Properties predicted by machine learning for possibly hypothetical materials (not calculations).

Crystal  Symmetry  Case  Theory  Electron work function [eV]
Fe₃Pt₂  I4/mmm  (114) slab  ML-r2SCAN  4.70
In₅GaO₈  F4̄3m  (111) slab  ML-r2SCAN+rVV10  4.05
CaZnAu₄  P4/mmm  (100) slab  ML-r2SCAN  4.09
SrCu2  Imma  (121) surface  ML-r2SCAN  2.67